Li₂Ho₂B₂TeO₁₀ (P2₁/c), lithium vacancy migration, ion charge: 1, path: the easiest
functional: ML-r²SCAN on a learned potential's paths
migration energy barrier: 0.89 eV

Cu₂Se₃ (R-3m), migration of the copper interstitial, ion charge: 3, path: the easiest
functional: ML-HSE06 on a learned potential's paths
migration energy barrier: 0.28 eV

Sc₆SeO₁₂ (R-3), scandium vacancy migration, ion charge: 3, path: the easiest
functional: ML-HSE06 on a learned potential's paths
migration energy barrier: 2.22 eV

Pb₂HfTiO₆ (I4mm), lead vacancy migration, ion charge: 2, path: the easiest
functional: ML-r²SCAN on a learned potential's paths
migration energy barrier: 2.77 eV